crystal & functional & remark & result \\
\hline
β-(In$_{0.125}$Ga$_{0.875}$)$_{2}$O$_{3}$–β-Al$_{1.25}$In$_{0.25}$Ga$_{0.5}$O$_{3}$ heterointerface (substrate: β-Ga$_{2}$O$_{3}$(010)) & an ML model of a dielectric-dependent hybrid with spin–orbit coupling & this method failed a lab check & conduction band lineup (β-Al$_{1.25}$In$_{0.25}$Ga$_{0.5}$O$_{3}$ measured from β-In$_{0.25}$Ga$_{1.75}$O$_{3}$) 0.98 eV \\
LaScO$_{3}$–CaZr$_{0.5}$Ti$_{0.5}$O$_{3}$ heterointerface (substrate: KSbO$_{3}$(001)) & an ML model of a dielectric-dependent hybrid with spin–orbit coupling & this method failed a lab check & conduction band lineup (CaZr$_{0.5}$Ti$_{0.5}$O$_{3}$ measured from LaScO$_{3}$) -1.65 eV \\